Surrogate-model predictions (not first-principles results):

## trigonal Ti4V2C3N3 in P-3m1, no. 164
ML-r2SCAN results
plasma energy ħω_p: 3.4 eV

## tetragonal BaFeSi3 in I4mm, no. 107
ML-r2SCAN results
plasma energy ħω_p: 2.9 eV

## orthorhombic Sc5Mn12Co2P10 in Pmn2_1, no. 31
ML-r2SCAN results
plasma energy ħω_p: 1.1 eV

## monoclinic Pd6AuBi3 in C2/m, no. 12
ML-r2SCAN results
plasma energy ħω_p: 4.0 eV

## rhombohedral Ta3C2 in R3m, no. 160
ML-r2SCAN results
intraband plasma energy at the r2SCAN level: 3.3 eV

## orthorhombic Ca2Nb2Zn3CuRh10 in Pmma, no. 51
ML-r2SCAN results
plasma energy ħω_p: 3.4 eV

## hexagonal Zn5Bi in P6/mmm, no. 191
ML-r2SCAN results
plasma energy ħω_p: 8.1 eV

## trigonal YSc2Mg3 in P3m1, no. 156
ML-r2SCAN results
plasma energy ħω_p: 2.8 eV

## triclinic EuTm2Zn6Ni9Ge7 in P1, no. 1
ML-r2SCAN results
plasma energy ħω_p: 2.7 eV

## tetragonal CoN in P4/nmm, no. 129
ML-r2SCAN+rVV10 results
plasma energy ħω_p: 3.8 eV

## monoclinic Sr3Ca18Mg8Au4 in Cm, no. 8
ML-r2SCAN results
plasma energy ħω_p: 2.3 eV

## MgCo6Zn5 in Immm
ML-r2SCAN results
plasma energy ħω_p: 3.8 eV